1L-PtSe2 in contact with Tl(10-10) | ML-r2SCAN+rVV10 | energy per unit area to separate the interface into unrelaxed slabs 0.53 J m⁻²
monolayer ZrSe2 on CoSi2(110) | ML-r2SCAN+rVV10 | energy per unit area to separate the interface into unrelaxed slabs 0.76 J m⁻²
1L-TiS3 in contact with VN(100) | ML-r2SCAN+rVV10 | energy per unit area to separate the interface into unrelaxed slabs 0.79 J m⁻²
monolayer Bi2Te3 on 1T-TaSe2 | ML-r2SCAN+rVV10 | energy per unit area to separate the interface into unrelaxed slabs 0.27 J m⁻²
monolayer SnS on HfTe2 | ML-r2SCAN+rVV10 | energy per unit area to separate the interface into unrelaxed slabs 0.30 J m⁻²
monolayer SnSe2 on NbN(100) | ML-r2SCAN+rVV10 | energy per unit area to separate the interface into unrelaxed slabs 2.34 J m⁻²
1L-MoS2 in contact with VS2 | ML-r2SCAN+rVV10 | energy per unit area to separate the interface into unrelaxed slabs 0.33 J m⁻²
monolayer PdSe2 on PdBi2 | ML-r2SCAN+rVV10 | energy per unit area to separate the interface into unrelaxed slabs 0.44 J m⁻²